Estimated by a model fitted to DFT

Y2BiO2(001) with a CoGe(001) overlayer
functional: ML-predicted r2SCAN+rVV10
work of separation W_sep: 2.62 J/m2